Estimated by a model fitted to DFT

According to ML-predicted HSE06, the Nb_Hf-Li_i pair in baddeleyite-type HfO2 has a binding energy of the pair in charge state +1 of 0.18 eV. At the ML-predicted HSE06 level, the B_Zr-Y_Hf complex in Hf0.5Zr0.5O2 in hafnia's polar orthorhombic form, with Hf and Zr in alternate (001) planes (remark: shallow levels aren't counted) shows a transition level above valence band (0/-2) of 1.44 eV. According to ML-predicted HSE06, one Na atom in place of a host Si atom and the P_N substitutional defect side by side in β-Si3N4 has an energy released by the reaction Na_Si(0) + P_N(0) → Na_Si–P_N(0) of 3.61 eV. According to ML-predicted HSE06, the Na_i-Ni_i complex in bulk hexagonal BN has a defect-pair binding energy for Na_i(+1) + Ni_i(0) → Na_i–Ni_i(+1) of 0.4 eV.